According to ML-r2SCAN+rVV10, amorphous titanium-tellurium-sulfur (54 at.% Ti, 25 at.% Te and 21 at.% S) (remark: a learned potential made the glass) has an energy of formation from the elements of -0.8 eV atom⁻¹.